Estimated by a model fitted to DFT

Q: What does ML-DFT (r2SCAN) give for Siᵢ migration in ZnO (space group P6₃mc) (wurtzite, q=0)?
A: The migration barrier is 0.94 eV.

Task: estimate the estimated DFT (r2SCAN) result for Caᵢ migration in LiTaO₃ (space group R3c) (rhombohedral, q=+2).
Answer: migration barrier 1.99 eV

Task: estimate the ML-predicted hybrid DFT (HSE06) result for Pdᵢ migration in AlN (space group P6₃mc) (wurtzite, q=+2).
Answer: migration barrier 1.55 eV

Q: What does surrogate DFT (r2SCAN) give for W migration by the vacancy mechanism in TiN (space group Fm-3m) (rock-salt, on N's site, paired with a vacancy of N)?
A: The migration barrier is 3.98 eV.

Task: estimate the estimated hybrid DFT (HSE06) result for Tiᵢ migration in ZnSe (space group F4̄3m) (zinc-blende, q=+1).
Answer: migration barrier 1.04 eV

Q: What does ML-hybrid DFT (HSE06) give for Mnᵢ migration in YOF (space group R3̄m) (rhombohedral, q=+2)?
A: The migration barrier is 2.03 eV.

Task: estimate the ML-predicted hybrid DFT (HSE06) result for La migration by the interstitial mechanism in Sc2O3 (space group Ia-3) (bixbyite, charge +3).
Answer: migration barrier 2.36 eV

Q: What does ML-DFT (r2SCAN) give for Coᵢ migration in Cu₂O (space group Pn3̄m) (cuprite, q=+3)?
A: The migration barrier is 0.85 eV.

Task: estimate the estimated hybrid DFT (HSE06) result for Cl migration by the vacancy mechanism in Al2O3 (space group C2/m) (θ-phase, on O's site, paired with a vacancy of O, charge -1).
Answer: migration barrier 4.86 eV

Task: estimate the estimated DFT (r2SCAN) result for Tiᵢ migration in InP (space group F4̄3m) (zinc-blende, q=+3).
Answer: migration barrier 1.61 eV

Q: What does ML-estimated hybrid DFT (HSE06) give for vacancy-assisted diffusion of substitutional iron on zirconium sites in ZrO₂ (space group P2₁/c) (monoclinic, q=-5)?
A: The migration barrier is 2.28 eV.

Task: estimate the ML-estimated hybrid DFT (HSE06) result for Bᵢ migration in Si₂N₂O (space group Cmc2₁) (orthorhombic, q=0).
Answer: migration barrier 0.98 eV

Q: What does surrogate DFT (r2SCAN) give for Wᵢ migration in InGaAs₂ (space group P4̄m2) (ordered zinc-blende, q=+1)?
A: The migration barrier is 0.85 eV.

Task: estimate the ML-predicted DFT (r2SCAN) result for Bi migration by the interstitial mechanism in GeO2 (space group P3121) (α-quartz, charge +1).
Answer: migration barrier 0.86 eV

Q: What does estimated hybrid DFT (HSE06) give for Reᵢ migration in La₂O₃ (space group P3̄m1) (hexagonal, q=+1)?
A: The migration barrier is 1.66 eV.

Q: What does estimated hybrid DFT (HSE06) give for Asᵢ migration in HfO₂ (space group Pca2₁) (polar orthorhombic, q=+1)?
A: The migration barrier is 1.27 eV.

Q: What does ML-predicted DFT (r2SCAN) give for Nᵢ migration in CdTe (space group F4̄3m) (zinc-blende, q=+1)?
A: The migration barrier is 0.82 eV.

Task: estimate the ML-predicted DFT (r2SCAN) result for B migration by the vacancy mechanism in Ru (space group P63/mmc) (hcp, on Ru's site, paired with a vacancy of Ru).
Answer: migration barrier 1.56 eV

Task: estimate the ML-DFT (r2SCAN) result for Sb migration by the interstitial mechanism in CaF2 (space group Fm-3m) (fluorite-type, charge -1).
Answer: migration barrier 0.71 eV

Q: What does surrogate DFT (r2SCAN) give for vacancy-assisted diffusion of substitutional manganese on silicon sites in SiC (space group P6₃mc) (4H, q=+2)?
A: The migration barrier is 5.16 eV.

Task: estimate the ML-predicted DFT (r2SCAN) result for Pd migration by the interstitial mechanism in GaN (space group P63mc) (wurtzite, charge +3).
Answer: migration barrier 1.18 eV

Task: estimate the ML-estimated DFT (r2SCAN) result for vacancy-assisted diffusion of substitutional scandium on gallium sites in GaSb (space group F4̄3m) (zinc-blende, q=-3).
Answer: migration barrier 1.93 eV

Task: estimate the ML-predicted DFT (r2SCAN) result for Feᵢ migration in HfZrO₄ (space group Pc) (ordered ferroelectric, q=+2).
Answer: migration barrier 2.59 eV

Q: What does ML-DFT (r2SCAN) give for Wᵢ migration in ZnTe (space group F4̄3m) (zinc-blende, q=+3)?
A: The migration barrier is 1.38 eV.